Approximate values from a learned model for materials that may not exist (not simulated directly)

- Li6PtBr8 (Fm-3m): ML-r²SCAN+U hole effective mass 1.88 m0
- RbZnTaO4 (Pna21, no. 33): ML-r²SCAN hole effective mass 6.0 m0
- Cs6Be3In2Sb4P2 (Ibam): ML-r²SCAN+rVV10 hole effective mass 0.63 m0
- AlInC3N6 (P3): ML-r²SCAN+rVV10 hole effective mass 2.72 m0
- La6Al4O12Te3 (P21/m, no. 11): ML-r²SCAN hole effective mass 0.82 m0
- rubidium tetratitanate (C2/m, no. 12): ML-r²SCAN hole effective mass 11.0 m0
- Ba8Sb4H2O (I4/mmm, no. 139): ML-r²SCAN hole effective mass 0.42 m0
- Na2CaMnF6 (P1, no. 1): ML-r²SCAN+U hole effective mass 25.3 m0
- Li2MnSiS4 (Pna21, no. 33): ML-r²SCAN hole effective mass 6.0 m0
- Ac2AlGaTe2O12 (P-1, no. 2): ML-r²SCAN hole effective mass 5.1 m0
- Hf3ScCuS3O4 (Pmm2): ML-HSE06 with spin-orbit coupling where it matters, averaged at 300 K, over all directions ⟨mh*⟩ (HSE06) 0.62 m0
- NaMoTeO6 (P-31c, no. 163): ML-r²SCAN hole effective mass 5.4 m0
- LiVMoO3(PO4)2 (Cm, no. 8): ML-r²SCAN+U hole effective mass 4.8 m0
- AcBiCr2O6 (R3): ML-r²SCAN+U hole effective mass 4.1 m0
- RbScTe4 (P4/nbm): ML-r²SCAN hole effective mass 0.38 m0
- CsH5RuC11N8 (P-1, no. 2): ML-r²SCAN+rVV10 hole effective mass 14.0 m0
- Mg3CrN4 (P-1): ML-r²SCAN hole effective mass 1.78 m0
- Ca2Th5N6Cl2F4 (R-3m, no. 166): ML-r²SCAN+rVV10 hole effective mass 2.02 m0
- Sr4Hg2Br9F3 (P312): ML-r²SCAN+rVV10 hole effective mass 3.6 m0
- Cs4HBr3 (Cmmm, no. 65): ML-r²SCAN+rVV10 hole effective mass 10.2 m0
- SrHfScMoClO7 (P-1): ML-r²SCAN hole effective mass 3.9 m0
- gallium tantalate (P2/c, no. 13): ML-r²SCAN hole effective mass 2.55 m0
- NaZnScCl6 (P-31c, no. 163): ML-r²SCAN+rVV10 hole effective mass 4.1 m0
- Sn4Mg4Ru3H22 (P1, no. 1): ML-r²SCAN hole effective mass 3.23 m0